A fitted model's guesses for real and hypothetical materials (not simulated directly)

BaGeB2S6 (P1, #1)
functional: ML-r²SCAN
clamped-ion dielectric permittivity ε(∞): 5.7